{"compound": "YPd4Au7", "space_group": "No. 2", "method": "ML-r²SCAN", "estimated band gap [eV]": 0.00}
{"compound": "YNbCs2Se5", "space_group": "No. 44", "method": "ML-r2SCAN+rVV10", "estimated band gap [eV]": 0.67}
{"compound": "Hf2ZrO6", "space_group": "No. 2", "method": "ML-r²SCAN", "average linear thermal expansion coefficient at 300 K [×10⁻⁶ K⁻¹]": 6.1}
{"compound": "Sb5Al3", "space_group": "Cmmm", "method": "ML-r²SCAN", "remark": "without LO-TO splitting", "highest optical phonon frequency at Γ [cm-1]": 323}
{"compound": "KTaOCl4", "space_group": "No. 5", "method": "ML-r²SCAN", "remark": "without LO-TO splitting", "highest optical phonon frequency at Γ [cm-1]": 738}
{"compound": "PrBiO3", "space_group": "Pnma", "system": "O vacancy, in the growth that favours it most", "method": "ML-r2SCAN with HSE06 band edges", "remark": "further charges may be stable", "formation energy with the Fermi level at midgap [eV]": 1.76}
{"compound": "hafnium yttrium aluminum oxynitride glass (Hf0.5Y0.28Al0.22O1.167N0.389)", "method": "ML-r2SCAN+rVV10", "remark": "a learned potential made the glass", "energy of formation [eV atom⁻¹]": -3.13}
{"compound": "film of crystalline HfAlN2 on a-SiO2", "method": "ML-r²SCAN", "remark": "a learned potential made the glass", "work of adhesion Wad for rigid separation [J m-2]": 2.03}
{"compound": "P63/mmc Ta2GaC(0001) on Fd-3m CoAl2O4(100)", "method": "ML-r2SCAN+rVV10 with HSE06 band edges", "remark": "this method failed a lab check", "Schottky barrier to the conduction band [eV]": 2.65}
{"compound": "La9GaCu5Sn9Pt9(0001) surface", "space_group": "No. 194", "method": "ML-r²SCAN", "surface energy γ [J m-2]": 1.11}
{"compound": "Rb3KAu3Br", "space_group": "No. 166", "method": "ML-HSE", "estimated band gap [eV]": 2.16}
{"compound": "LaScSe3/SrTi0.25Sn0.75O3 interface on Sr0.5Pb0.5Hf0.25Sn0.75O3(001)", "method": "an ML model of a dielectric-dependent hybrid + SOC", "remark": "this method failed a lab check", "VBM of LaScSe3 relative to SrSn0.75Ti0.25O3 [eV]": 0.62}
{"compound": "amorphous Ta74Si16Hf6Ti4 oxide", "method": "ML-r2SCAN+rVV10", "remark": "a learned potential made the glass", "tensile modulus [GPa]": 88}
{"compound": "Pr3InO6", "space_group": "No. 150", "system": "temperature: 300", "method": "ML-r²SCAN", "average LTC at 300 K excluding isotope scattering, from r2SCAN Boltzmann transport calculations [W/(m K)]": 4.4}
{"compound": "LaV4Ge2", "space_group": "Pnnm", "method": "ML-GGA-PBEsol", "bulk modulus [GPa]": 130}
{"compound": "BaAg3Zn2(11-20) surface", "space_group": "No. 191", "method": "ML-r2SCAN+rVV10", "surface energy γ [J m-2]": 0.95}